ML estimates for materials that may not exist

With ML-r2SCAN+rVV10, we obtain for amorphous aluminum silicon lithium oxide (Al0.62Si0.22Li0.16O1.45) (remark: a learned potential made the glass) a density (d) of 2.75 g/cm³. Calculations on amorphous magnesium tin zinc oxide (Mg0.39Sn0.36Zn0.25O1.36) with ML-r2SCAN+rVV10 (remark: a learned potential made the glass) yield a density (d) of 5.30 g/cm³. Calculations on Co-Fe-Y metallic glass (32 at.% Fe and 27 at.% Y, balance Co) with ML-r²SCAN (remark: a learned potential made the glass) yield a density (d) of 6.61 g/cm³. With ML-r2SCAN+rVV10, we obtain for amorphous indium tin germanium oxide (In0.53Sn0.25Ge0.22O1.735) (remark: a learned potential made the glass) a density (d) of 6.30 g/cm³. Calculations on Co-Zr-B metallic glass (21 at.% Zr and 13 at.% B, balance Co) with ML-r²SCAN (remark: a learned potential made the glass) yield a density (d) of 7.95 g/cm³. Calculations on amorphous aluminum zirconium magnesium oxide (Al0.49Zr0.29Mg0.22O1.535) with ML-r2SCAN+rVV10 (remark: a learned potential made the glass) yield a density (d) of 3.93 g/cm³. With ML-r2SCAN+rVV10, we obtain for amorphous Ge17Ga15Se37Ti31 (remark: a learned potential made the glass) a density (d) of 5.01 g/cm³. Calculations on amorphous Ta71Tl29 oxide with ML-r2SCAN+rVV10 (remark: a learned potential made the glass) yield a density (d) of 7.80 g/cm³.